These calculated values have been blurred a little, so none is exact.

Note that the approximate r2SCAN binding energy (positive = bound) for Zn$_\text{Ga}^{1-}$ + V$_\text{Sb}^{1-}$ -> (Zn$_\text{Ga}$-V$_\text{Sb}$)$^{2-}$ for V$_\text{Sb}$-Zn$_\text{Ga}$ in zinc-blende GaSb (F$\bar{4}$3m) (remark: the host may rearrange around Zn_Ga–v_Sb(-2); v_Sb(-1) can rearrange into a lower defect; v_Sb can rearrange into a lower defect) is 0.28 eV.
Property: binding energy (positive = bound) for Ca$_\text{Ga}^{1-}$ + Zn$_\text{Ga}^{1-}$ -> (Ca$_\text{Ga}$-Zn$_\text{Ga}$)$^{2-}$; system: Ca on Ga's site next to Zn on Ga's site in β-Ga2O3 (C2/m); approximate HSE06 value: about -0.7 eV.
Checked the approximate PBE0 binding energy (positive = bound) for C$_\text{N}^{1+}$ + Mg$_\text{Si}^{1-}$ -> (C$_\text{N}$-Mg$_\text{Si}$)$^{0}$ for C on N's site next to Mg on Si's site in beta-Si3N4 (P63/m) (remark: C_N–Mg_Si can rearrange into a lower defect) and got about 0.93 eV.
The approximate r2SCAN result for the binding energy (positive = bound) for Ca$_\text{Al}^{0}$ + V$_\text{Al}^{0}$ -> (Ca$_\text{Al}$-V$_\text{Al}$)$^{0}$ of V$_\text{Al}$-Ca$_\text{Al}$ in w-AlN (remark: the host may rearrange around Ca_Al–v_Al(0); Ca_Al–v_Al can rearrange into a lower defect; v_Al can rearrange into a lower defect) is about 0.77 eV.
Using approximate HSE06, we find that the binding energy (positive = bound) for Mg$_\text{Al}^{0}$ + Zr$_\text{Al}^{1+}$ -> (Mg$_\text{Al}$-Zr$_\text{Al}$)$^{1+}$ for Zr$_\text{Al}$-Mg$_\text{Al}$ in α-Al$_{2}$O$_{3}$ is about 0.29 eV.
At the approximate HSE06 level, the binding energy (positive = bound) for Fermi level at the conduction band minimum for H$_\text{i}$-O$_\text{Se}$ in 2H-WSe$_{2}$ is about -0.09 eV.
[approximate PBE0] The binding energy (positive = bound) for Zn$_\text{Ga}^{1-}$ + V$_\text{O}^{0}$ -> (Zn$_\text{Ga}$-V$_\text{O}$)$^{1-}$ for V$_\text{O}$-Zn$_\text{Ga}$ in monoclinic Ga$_{2}$O$_{3}$ is 1.02 eV.
The approximate r2SCAN prediction for the binding energy (positive = bound) for N$_\text{B}^{1+}$ + V$_\text{B}^{1-}$ -> (N$_\text{B}$-V$_\text{B}$)$^{0}$ of V$_\text{B}$-N$_\text{B}$ in hexagonal BN (remark: v_B can rearrange into a lower defect) is 2.7 eV.
Our approximate HSE06 estimate of the binding energy (positive = bound) for Fermi level at the host's own trapped hole's level for H$_\text{i}$-F$_\text{O}$ in ferroelectric orthorhombic HfO$_{2}$ is about -0.10 eV.
The binding energy (positive = bound) for O$_\text{C}^{1+}$ + Sn$_\text{C}^{0}$ -> (O$_\text{C}$-Sn$_\text{C}$)$^{1+}$ obtained with approximate HSE06 for O on C's site next to Sn on C's site in C (Fd-3m) is 2.7 eV.
With the approximate HSE06 functional, the binding energy (positive = bound) for B$_\text{C}^{1+}$ + Ge$_\text{Si}^{0}$ -> (B$_\text{C}$-Ge$_\text{Si}$)$^{1+}$ for Ge$_\text{Si}$-B$_\text{C}$ in 4H-SiC works out to about 0.11 eV.
The approximate r2SCAN functional places the binding energy (positive = bound) for N$_\text{Ge}^{0}$ + V$_\text{Ge}^{1-}$ -> (N$_\text{Ge}$-V$_\text{Ge}$)$^{1-}$ for V$_\text{Ge}$-N$_\text{Ge}$ in diamond-cubic Ge (Fd$\bar{3}$m) at 1.40 eV.
